Machine-learning estimates, not calculations

surrogate HSE06 hybrid DFT run on theta-aluminum oxide [C2/m], C(O)-Hf(Al) complex (remark: shallow levels aren't counted) finished: ε(+/0) − Ev = 2.79 eV